Neural-network predictions for known or invented materials (not calculations):

Na4CaRu2S3O18 [P1] | ML-r2SCAN meta-GGA | mean electron effective mass: 23 electron masses
ZnAu<sub>2</sub>SnS<sub>4</sub> [C222<sub>1</sub>] | ML-r2SCAN+rVV10 | mean electron effective mass: 0.3 electron masses
C<sub>4</sub>H<sub>9</sub>N<sub>4</sub>Ge [P-1] | ML-r2SCAN+rVV10 | mean electron effective mass: 3 electron masses
SbPoBr [P3m1] | ML-r2SCAN+rVV10 | mean electron effective mass: 0.14 electron masses
GaPO<sub>4</sub>·2H<sub>2</sub>O [P2<sub>1</sub>/c] | ML-r2SCAN meta-GGA | mean electron effective mass: 0.5 electron masses
Ba<sub>2</sub>TaN<sub>3</sub> [C2/c] | ML-r2SCAN+rVV10 | mean electron effective mass: 1.0 electron masses
GdBi3O6 [C2/c] | ML-r2SCAN meta-GGA | mean electron effective mass: 0.8 electron masses
Li<sub>3</sub>YBr<sub>6</sub> [C2] | ML-r2SCAN+rVV10 | mean electron effective mass: 1.8 electron masses
Na6Li4Te5 [Cmce] | ML-r2SCAN meta-GGA | mean electron effective mass: 0.27 electron masses
ScGe<sub>3</sub>N<sub>5</sub> [P2<sub>1</sub>/m] | ML-r2SCAN meta-GGA | mean electron effective mass: 0.5 electron masses
Sr3CaN2Cl2 [Cm] | ML-r2SCAN meta-GGA | mean electron effective mass: 0.6 electron masses
ordered Sb<sub>2</sub>Se<sub>2.25</sub>S<sub>0.75</sub> [P-1] | ML-r2SCAN+rVV10 | mean electron effective mass: 0.4 electron masses
BeMnO<sub>2</sub> [P3<sub>1</sub>21] | ML-r2SCAN meta-GGA | mean electron effective mass: 0.5 electron masses
K<sub>2</sub>S<sub>2</sub> [Cm] | ML-r2SCAN+rVV10 | mean electron effective mass: 0.6 electron masses
MgV3O4F4 [Pm] | ML-r2SCAN+U | mean electron effective mass: 5 electron masses
DyAlWO<sub>6</sub> [Pna2<sub>1</sub>] | ML-r2SCAN meta-GGA | mean electron effective mass: 3 electron masses
Fr<sub>2</sub>KBaYbVF<sub>13</sub> [Fm-3m] | ML-r2SCAN meta-GGA | mean electron effective mass: 47 electron masses
NiPd<sub>3</sub>O<sub>8</sub> [P4<sub>3</sub>32] | ML-r2SCAN meta-GGA | mean electron effective mass: 2.0 electron masses
Ba<sub>3</sub>Sr<sub>3</sub>Ti<sub>7</sub>Bi<sub>2</sub>O<sub>23</sub> [P-1] | ML-HSE06 with spin-orbit coupling where it matters, over all directions | mean electron effective mass: 1.3 electron masses
Fr<sub>2</sub>AgScCl<sub>6</sub> [Fm-3m] | ML-r2SCAN+rVV10 | mean electron effective mass: 4 electron masses
Sr<sub>2</sub>Ag<sub>2</sub>NpS<sub>5</sub> [C2/m] | ML-r2SCAN meta-GGA | mean electron effective mass: 9 electron masses
NaSrInF6 [P-31c] | ML-r2SCAN meta-GGA | mean electron effective mass: 0.7 electron masses
ZnIn<sub>2</sub>O<sub>4</sub> [Pnma] | ML-r2SCAN+rVV10 | mean electron effective mass: 0.22 electron masses
Cs3RbLiAc3Pa2S11 [P-1] | ML-r2SCAN+rVV10 | mean electron effective mass: 8 electron masses
C<sub>12</sub>H<sub>15</sub>BrN<sub>2</sub>O<sub>2</sub> [P2<sub>1</sub>/m] | ML-r2SCAN+rVV10 | mean electron effective mass: 6 electron masses
Ba<sub>4</sub>Zn<sub>4</sub>Co<sub>3</sub>BF<sub>25</sub> [P2<sub>1</sub>/c] | ML-r2SCAN+U | mean electron effective mass: 29 electron masses
Rb6RuF12 [R-3, rhombohedral] | ML-r2SCAN meta-GGA | mean electron effective mass: 22 electron masses
BaZnOSe [Cmcm] | ML-r2SCAN+rVV10 | mean electron effective mass: 0.3 electron masses
CsTmTe<sub>3</sub>O<sub>8</sub> [R-3] | ML-r2SCAN meta-GGA | mean electron effective mass: 2.2 electron masses
WPb<sub>3</sub>O<sub>8</sub> [P6<sub>3</sub>mc] | ML-r2SCAN+U | mean electron effective mass: 1.0 electron masses
PdAu2SiSe4 [Ibam] | ML-r2SCAN+rVV10 | mean electron effective mass: 0.5 electron masses
ordered Cd<sub>0.2</sub>Zn<sub>0.8</sub>Te<sub>0.8</sub>Se<sub>0.2</sub> [Imm2] | ML-r2SCAN+rVV10 | mean electron effective mass: 0.12 electron masses